Calculated results with some random noise added

- CuAu-I ordered InGaAs2 (space group P-4m2), Te at a site normally held by As next to substitutional Te on the As site, an ordered alloy: approximate HSE06 reaction energy gain for Te_As(+1) + Te_As(+1) → Te_As–Te_As(+2) 0.48 eV
- monoclinic HfO2 (space group P21/c), In at a Hf site beside Ca at a Hf site: approximate HSE06 binding energy when E_F lies at mid-gap -0.52 eV
- alpha-quartz SiO2, As in place of one Si atom paired with Ge at a Si site: approximate HSE06 binding energy when E_F lies at the valence band's top 0.29 eV
- 4H-SiC, V_Si vacancy beside an Al_Si substitution: approximate HSE06 (remark: Al_Si–v_Si(0) can rearrange into a lower defect; Al_Si–v_Si can rearrange into a lower defect; v_Si can rearrange into a lower defect) binding energy (positive if they attract) (Al_Si(0) + v_Si(0) → Al_Si–v_Si(0)) 0.75 eV
- wurtzite ZnO, one Sn atom in place of a host Zn atom paired with Al on the Zn sublattice at nearest-neighbour distance: approximate HSE06 charge-conserving binding energy for Al_Zn(+1) + Sn_Zn(+2) → Al_Zn–Sn_Zn(+3) -0.89 eV
- rhombohedral LaAlO3, nitrogen atom occupying an oxygen site beside magnesium substituting for aluminum: approximate HSE06 binding energy (attraction positive) for Mg_Al(-1) + N_O(0) → Mg_Al–N_O(-1) -0.05 eV
- α-quartz GeO2, N_O-Y_Ge pair: approximate HSE06 (remark: N_O–Y_Ge can rearrange into a lower defect; the host may rearrange around N_O–Y_Ge(+1); Y_Ge can rearrange into a lower defect) fixed-charge binding energy for N_O(+1) + Y_Ge(0) → N_O–Y_Ge(+1) 2.53 eV
- diamond cubic Si, Al_Si-Sn_Si complex: approximate HSE06 binding energy (positive if they attract) (Al_Si(-1) + Sn_Si(0) → Al_Si–Sn_Si(-1)) -0.47 eV